Machine-learning estimates, not calculations

1. wurtzite BeO, boron in place of one beryllium atom paired with lutetium in place of one beryllium atom: ML-estimated HSE06 neutral-state association energy 3.68 eV
2. 3C-SiC (space group F-43m), nearest-neighbor pair of O at a Si site and Cl on the C site: ML-estimated HSE06 (remark: shallow levels aren't counted) position of the +3/+2 level above the VBM 1.19 eV